Machine-learning estimates, not calculations

With estimated r²SCAN+rVV10, we obtain for cubic MgSe(100) covered by cubic RbAu(110) an interfacial work of separation of 0.5 J/m2.

With estimated r²SCAN+rVV10, we obtain for P63/mmc K3As(0001) on Cm ScAl3N4(010) [wurtzite (11-20)] an interfacial work of separation of 0.8 J/m2.

With estimated r²SCAN+rVV10, we obtain for hexagonal TiSe(10-10) covered by tetragonal TiGa3(101) an interfacial work of separation of 1.8 J/m2.

With estimated r²SCAN+rVV10, we obtain for cubic Al(100) covered by tetragonal Gd2BiO2(001) an interfacial work of separation of 2.2 J/m2.

Calculations on tetragonal ThOSe(001) covered by orthorhombic CrB4(101) with estimated r²SCAN+rVV10 (remark: this method failed a lab check: work of separation) yield an interfacial work of separation of 1.1 J/m2.

With estimated r²SCAN+rVV10, we obtain for AgMg(110) on PtCoO2(01−12) (delafossite structure) (remark: this method has passed no lab check, and failed one on pairs that react) an interfacial work of separation of 2.2 J/m2.

With estimated r²SCAN+rVV10, we obtain for orthorhombic CsO(011) covered by cubic ScPd3(110) (remark: this method failed a lab check: work of separation) an interfacial work of separation of 0.6 J/m2.

Calculations on Fm-3m Ag(111) on Fm-3m TbN(100) with estimated r²SCAN+rVV10 (remark: this method failed a lab check: work of separation) yield an interfacial work of separation of 1.2 J/m2.

With estimated r²SCAN+rVV10, we obtain for tetragonal Na4OI2(001) covered by cubic Ir(111) (remark: this method failed a lab check: work of separation) an interfacial work of separation of 0.6 J/m2.

With estimated r²SCAN+rVV10, we obtain for orthorhombic RuB2(110) covered by cubic HfIr3(100) an interfacial work of separation of 5.1 J/m2.

With estimated r²SCAN+rVV10, we obtain for Cmcm ScGe(111) on Pm-3m YbIn(100) an interfacial work of separation of 1.8 J/m2.

With estimated r²SCAN+rVV10, we obtain for P6/mmm LaGa2(0001) on P6/mmm SrPd5(0001) an interfacial work of separation of 3.9 J/m2.

With estimated r²SCAN+rVV10, we obtain for monoclinic Zn2V2O7(110) covered by cubic Li3Sb(100) an interfacial work of separation of 1.3 J/m2.

Calculations on Co(0001) on VN(001) (rock salt structure) with estimated r²SCAN+rVV10 (remark: this method has passed no lab check, and failed one on pairs that react) yield an interfacial work of separation of 2.9 J/m2.

With estimated r²SCAN+rVV10, we obtain for I41/amd Sn(100) on Cmcm Zr3AlN(010) an interfacial work of separation of 3 J/m2.

With estimated r²SCAN+rVV10, we obtain for I-4 Ni3P(110) on P42/mnm CrO2(110) an interfacial work of separation of 1.6 J/m2.